Estimates for ideal, clean interfaces

{"formula": "La(001) on top of MnP-structured PdSi(011)", "xc": "surrogate r²SCAN+rVV10", "remark": "this method has passed no lab check, and failed one on pairs that react", "work of separation [J/m²]": 3.01}
{"formula": "Fm-3m Cu(100) on P63/mmc Be(0001)", "xc": "surrogate r²SCAN+rVV10", "work of separation [J/m²]": 3.38}
{"formula": "I4/mmm In(001) deposited on P3121 Te(10-10)", "xc": "surrogate r²SCAN+rVV10", "remark": "this method failed a lab check: work of separation", "work of separation [J/m²]": 0.58}
{"formula": "Cmcm ZrSi(001) deposited on C2/m TaSb2(20-1)", "xc": "surrogate r²SCAN+rVV10", "work of separation [J/m²]": 1.82}
{"formula": "Rh(111) on HfC(001) (rock salt structure)", "xc": "surrogate r²SCAN+rVV10", "remark": "this method has passed no lab check, and failed one on pairs that react", "work of separation [J/m²]": 3.8}
{"formula": "Pm-3m Cu3Au(100) deposited on P-3m1 MgO2H2(0001)", "xc": "surrogate r²SCAN+rVV10", "remark": "this method failed a lab check: work of separation", "work of separation [J/m²]": 0.45}
{"formula": "R-3m Ti5Al2C3(0001) deposited on Cmcm ZrSi(010)", "xc": "surrogate r²SCAN+rVV10", "work of separation [J/m²]": 4.12}
{"formula": "C2/m Nb6C5(110) on P6/mmm YSi2(11-20)", "xc": "surrogate r²SCAN+rVV10", "work of separation [J/m²]": 2.41}
{"formula": "Amm2 BaTiO3(100) deposited on Cmc21 BaZnF4(010)", "xc": "surrogate r²SCAN+rVV10", "work of separation [J/m²]": 1.02}
{"formula": "P63/m Si3N4(0001) deposited on F-43m ZnS(111)A", "xc": "surrogate r²SCAN+rVV10", "work of separation [J/m²]": 1.63}
{"formula": "Pnma ZrPtGe(001) on P-3m1 MgAl2C2(0001)", "xc": "surrogate r²SCAN+rVV10", "remark": "this method failed a lab check: work of separation", "work of separation [J/m²]": 2.05}
{"formula": "F-43m CuI(111)B deposited on Fm-3m SrCl2(111)", "xc": "surrogate r²SCAN+rVV10", "work of separation [J/m²]": 0.2}
{"formula": "C2/c Ta6S(10-1) deposited on Fd-3m LaNi2(110)", "xc": "surrogate r²SCAN+rVV10", "work of separation [J/m²]": 3.56}
{"formula": "Pm-3m VTc(111) on I4/mcm KInTe2(100)", "xc": "surrogate r²SCAN+rVV10", "remark": "this method failed a lab check: work of separation", "work of separation [J/m²]": 2.25}
{"formula": "Pm-3m TmAu(111) deposited on Pmmn Cu3Sn(100)", "xc": "surrogate r²SCAN+rVV10", "work of separation [J/m²]": 2.37}
{"formula": "Fd-3m LaRu2(100) deposited on P4/mmm FePt(001)", "xc": "surrogate r²SCAN+rVV10", "work of separation [J/m²]": 4.21}